Properties predicted by machine learning for materials that may not exist (not calculations):

Compound; Symmetry; Case; Method; Remark; Result
SSe₃Si₄Te₄; P2₁2₁2₁; -; ML-r2SCAN+rVV10; -; hole effective mass m_p* 1.64 mₑ
CHfO₆Ta; P4₂nm; -; ML-r2SCAN+U; -; CBM effective mass 2.72 mₑ
1L SnSe in contact with Co(0001); -; -; ML-r2SCAN+rVV10; -; rigid work of separation 2.30 J/m^2
CaNbTa₆Ti₄; R3̄m; -; ML-r2SCAN meta-GGA; -; estimated band gap 0.00 eV
rhombohedral RbErO₂(0001)/cubic BaSe(100) junction; -; -; ML-r2SCAN+rVV10; this method failed a lab check; work of separation 0.15 J/m^2
(111̄) La₂Si₃Ta₂ surface; C2/m; -; ML-r2SCAN meta-GGA; -; work function Φ 2.98 eV
(110) O₂Si surface; P2₁/c; -; ML-r2SCAN+rVV10; -; ionization potential 7.88 eV
amorphous hafnium scandium oxynitride (Sc/(Hf+Sc) = 0.15, N/(N+O) = 0.26); -; -; ML-r2SCAN+rVV10; a learned potential made the glass; mass density ρ_m 9.09 g/cc
ordered CsGe₀.₂₅Si₀.₇₅; P4̄3n; -; ML-r2SCAN meta-GGA; -; r2SCAN electronic dielectric constant 5.78
Pt; -; dilute Sb dopant; ML-r2SCAN meta-GGA; -; enthalpy of solution from the pure element -0.57 eV
(001) FNiO₂Tl surface; P4/mmm; -; ML-r2SCAN meta-GGA; -; specific surface energy 0.76 J/m^2
Ge₉In₃Y₈; C2/m; -; ML-r2SCAN meta-GGA; -; formation energy per atom -0.78 eV per atom
LaNi₄Pt₂; I4/mmm; -; ML-r2SCAN meta-GGA; -; compression modulus 163 GPa
NaSbO₃/KTaO₃ interface grown on La₀.₅Bi₀.₅GaO₃(001); -; -; an ML model of a dielectric-dependent hybrid+SOC; this method failed a lab check; VBO (first layer − the second layer) -0.56 eV
In₄Pd; P4/mmm; -; ML-DFT-LDA; -; formation energy per atom -0.25 eV per atom
Cd₆Dy₃In₄Lu₂; P3; neutral dysprosium vacancy, Dy-rich growth conditions; ML-r2SCAN meta-GGA; -; defect formation energy 2.15 eV
amorphous Si13Te81Se6; -; -; an ML model of a learned potential; -; ρ_mass 5.13 g/cc
Li(HF)(H2PO4); P21/c; -; ML-r2SCAN meta-GGA; -; estimated band gap 6.82 eV
P-6m2 ZrTe(11-20) on F-43m BeS(100), fit 2; -; -; ML-r2SCAN+rVV10; this method failed a lab check; work of separation 1.10 J/m^2
AlTe; R-3m; As on Te's site, in the growth that favours it most; ML-r2SCAN+rVV10 with HSE06 band edges; further charges may be stable; midgap formation energy 0.42 eV
AsCl₃Cs₄; P2₁; -; ML-HSE06 hybrid DFT; -; estimated band gap 1.45 eV
Zr₂Ag/4H-SiC(0001) contact; -; -; ML-r2SCAN meta-GGA; -; areal energy density of the interface 1.02 J/m^2
amorphous Ge₀.₂₉Si₀.₁₂As₀.₁₃Se₀.₄₆; -; -; ML-HSE06 hybrid DFT; a learned potential made the glass; estimated E_g (without band tails) 1.95 eV
As₂CdGe; I4̄2d; antisite arsenic on the germanium sublattice; ML-HSE06 hybrid DFT; further charges may be stable; donor level (0/+) above E_v 0.52 eV